Estimated by a model fitted to DFT

At the surrogate r²SCAN+rVV10 level, C2/m Ni3Sn4(100) on Fm-3m VH2(111) shows a work of separation per unit area of 2.3 J/m^2.
According to surrogate r²SCAN+rVV10, defect chalcopyrite ZnAl2Se4(100) with an orthorhombic CdP2(110) overlayer has a work of separation per unit area of 0.24 J/m^2.
At the surrogate r²SCAN+rVV10 level, Pm-3m TmTl(100) on Ibam Ti6Ge5(010) shows a work of separation per unit area of 2.8 J/m^2.
At the surrogate r²SCAN+rVV10 level, cubic CaS(100) with a cubic HfW2(100) overlayer (remark: this method failed a lab check: work of separation) shows a work of separation per unit area of 1.37 J/m^2.
According to surrogate r²SCAN+rVV10, monoclinic Pd5B2(100) with a tetragonal NbPd3(101) overlayer has a work of separation per unit area of 4.47 J/m^2.
At the surrogate r²SCAN+rVV10 level, AlB2-type ThNi2(10-10) with an orthorhombic YGe(010) overlayer shows a work of separation per unit area of 3.95 J/m^2.
At the surrogate r²SCAN+rVV10 level, anticotunnite Cs2S(100) with a monoclinic Ta2Te3(20-1) overlayer (remark: this method failed a lab check: work of separation) shows a work of separation per unit area of 0.38 J/m^2.
According to surrogate r²SCAN+rVV10, I41/amd YSi2(001) on Pnma SrHfO3(010) (remark: this method failed a lab check: work of separation) has a work of separation per unit area of 1.29 J/m^2.
According to surrogate r²SCAN+rVV10, I4/mmm WSi2(001) on Cmcm Fe3Al2Si4(021) has a work of separation per unit area of 3.26 J/m^2.
At the surrogate r²SCAN+rVV10 level, rhombohedral RbNdO2(10-14) with a spinel MgSc2S4(100) overlayer shows a work of separation per unit area of 1.1 J/m^2.
According to surrogate r²SCAN+rVV10, R-3c CaCO3(0001) on Fd-3m C(111) has a work of separation per unit area of 1.19 J/m^2.
At the surrogate r²SCAN+rVV10 level, cubic LaTe(100) with an orthorhombic TiSi(210) overlayer shows a work of separation per unit area of 1.38 J/m^2.
At the surrogate r²SCAN+rVV10 level, tetragonal ZnCN2(110) with a rhombohedral RbDyO2(10-14) overlayer shows a work of separation per unit area of 0.79 J/m^2.
According to surrogate r²SCAN+rVV10, Fm-3m NbN(100) on P63/mmc Hf(10-11) has a work of separation per unit area of 3.86 J/m^2.
At the surrogate r²SCAN+rVV10 level, cubic CsHgF3(100) with a cubic Pd13Te3(100) overlayer (remark: this method failed a lab check: work of separation) shows a work of separation per unit area of 1.18 J/m^2.
According to surrogate r²SCAN+rVV10, orthorhombic Sb2Se3(101) with a tetragonal BiOI(001) overlayer has a work of separation per unit area of 0.17 J/m^2.
At the surrogate r²SCAN+rVV10 level, cubic Pd3Sn(100) with a hexagonal TiB2(10-12) overlayer shows a work of separation per unit area of 4.18 J/m^2.
At the surrogate r²SCAN+rVV10 level, zinc-blende BN(110) with a monoclinic MgV2O6(10-1) overlayer shows a work of separation per unit area of 0.93 J/m^2.
According to surrogate r²SCAN+rVV10, hexagonal C(0001) with a B2 ThTe(111) overlayer has a work of separation per unit area of 1.09 J/m^2.
At the surrogate r²SCAN+rVV10 level, orthorhombic LaYO3(100) with a pyrite-type PdAs2(110) overlayer (remark: this method failed a lab check: work of separation) shows a work of separation per unit area of 1.11 J/m^2.
At the surrogate r²SCAN+rVV10 level, orthorhombic RuP2(010) with an orthorhombic ScAlO3(001) overlayer shows a work of separation per unit area of 1.52 J/m^2.
According to surrogate r²SCAN+rVV10, tetragonal YSi2(001) with a MgCu2-type ZrW2(100) overlayer has a work of separation per unit area of 4.24 J/m^2.
At the surrogate r²SCAN+rVV10 level, hexagonal Ru(0001) with a cubic TbHg(100) overlayer shows a work of separation per unit area of 3.82 J/m^2.
At the surrogate r²SCAN+rVV10 level, orthorhombic NiSi(001) with a body-centered cubic K(110) overlayer shows a work of separation per unit area of 1.19 J/m^2.